Surrogate-model predictions

We ran ML-HSE06 on Ca on Hf's site next to interstitial Na in polar orthorhombic HfO2 and found that its binding energy for Ca_Hf(-2) + Na_i(+1) → Ca_Hf–Na_i(-1) is 0.63 eV.